Surrogate-model predictions

compound, method, remark, W_sep [J m-2]
cubic HoTl(111)/β-Mg₂Si(111), surrogate r²SCAN+rVV10, this method failed a lab check: work of separation, 1.38